Rough figures, taken from calculations and perturbed at random

According to approximate HSE06, In on Ga's site next to O on N's site in hexagonal GaN has a neutral complex dissociation energy of -0.15 eV.

According to approximate HSE06, P on C's site next to vanadium (V, which isn't a vacancy) on Si's site in 4H-SiC [P63mc] has an association energy for P$_\text{C}^{1+}$ + vanadium$_\text{Si}^{1-}$ -> (P$_\text{C}$–vanadium$_\text{Si}$)$^{0}$ (isolated defects minus complex) of 0.72 eV.

According to approximate HSE06, N(O) diffusing via V(O) in charge state +1 in ZnO (wurtzite) has a rate-limiting migration barrier (within the (0 0 1) plane) of 1.92 eV.

At the approximate HSE06 level, La on Hf's site next to a vacancy of O in monoclinic HfO2 (remark: the host may rearrange around La_Hf(+2)) shows a binding energy with the Fermi level at the host's own trapped hole's level of 0.46 eV.

At the approximate HSE06 level, Al in place of one Hf atom next to a V_O vacancy in HfZrO4 [Pc] (an ordered alloy) shows a stabilization energy of the pair in Al_Hf(-1) + v_O(-2) → Al_Hf–v_O(-3) of -0.54 eV.

At the approximate HSE06 level, the Na_Cd-V_Cd pair with charge -3 in CdTe (zinc-blende) (remark: The guest and the vacancy have formal charges of one sign, so they may repel, and be kept together only by the definition; In r2SCAN a form with the empty site further from the guest, or the host further rearranged, lies up to 0.2 eV below the lowest compact form) shows a migration energy (in all three dimensions) of 1.05 eV.

At the approximate HSE06 level, the nearest-neighbour pair of Cl occupying one S site and substitutional Cl on the S site in zinc-blende ZnS [F-43m] (remark: the host may rearrange around Cl_S–Cl_S(0)) shows a binding energy of the 0 complex of 0.79 eV.

At the approximate HSE06 level, substitutional In on the Ga site immediately neighbouring an extra Li atom between lattice sites in beta-Ga2O3 shows a binding energy for E_F pinned at the host's own trapped hole's level of 0.45 eV.